Machine-learning estimates for possibly hypothetical materials (not calculations)

## FeMg₂Y₂ (I4/mmm, No. 139)
ML-r2SCAN results
plasma energy: 3.73 eV